Estimated by a model fitted to DFT

ML-estimated r²SCAN+rVV10 gives CuTe(001) (Pmmn) on a ZnS(110) (F-43m) substrate (remark: this method failed a lab check: work of separation) a work of separation (WoS) of 0.27 J/m².
ML-estimated r²SCAN+rVV10 predicts that YSi(010) (Cmcm) on a Cu2GeTe3(010) (Imm2) substrate has a work of separation (WoS) of 1.3 J/m².
ML-estimated r²SCAN+rVV10 predicts that Pt(111) bonded to Na2O(111) (remark: this method failed a lab check: a work of adhesion's change between two substrates) has an interfacial cleavage energy of 0.83 J/m².
ML-estimated r²SCAN+rVV10 predicts that Fddd TiGe2(010) on P3121 AlAsO4(0001) (remark: this method failed a lab check: work of separation) has a work of separation (WoS) of 1.09 J/m².
ML-estimated r²SCAN+rVV10 predicts that Tm(0001) (P6_3/mmc) on a TiIr3(111) (Pm-3m) substrate has a work of separation (WoS) of 4.36 J/m².
ML-estimated r²SCAN+rVV10 predicts that SrHg(111) (Pm-3m) on a SrZnO2(001) (Pnma) substrate (remark: this method failed a lab check: work of separation) has a work of separation (WoS) of 1.31 J/m².
ML-estimated r²SCAN+rVV10 gives Fd-3m LaRu2(110) on P-4m2 AlGaAs2(112) [zincblende (110)] (remark: this method failed a lab check: work of separation) a work of separation (WoS) of 2.34 J/m².
ML-estimated r²SCAN+rVV10 gives Ta2N(10-10) (P-31m) on a PrCd(111) (Pm-3m) substrate a work of separation (WoS) of 2.9 J/m².